Approximate values from a learned model for known or invented materials.

amorphous Nb69Mg26La5; ML-DFT (r2SCAN) (remark: a learned potential made the glass); ρ: 6.40 g/cc
ZrO2–TiO2–La2O3 glass (45.6 mol% ZrO2, 43.3 mol% TiO2, 11.1 mol% La2O3); ML-DFT (r2SCAN) (remark: a learned potential made the glass); static relative permittivity: 25.3